| Crystal | Theory | Remark | Predicted optical band gap (Tauc) [eV] |
|---|---|---|---|
| CaAlON glass (26.5 at.% Ca, 24.5 at.% Al, 20.6 at.% O and 28.4 at.% N) | ML-r2SCAN with HSE06's shift | a learned potential made the glass; this method failed a lab check | 3.3 |
| amorphous Ta72Al28 oxide | ML-r2SCAN with HSE06's shift | a learned potential made the glass; this method failed a lab check | 4.8 |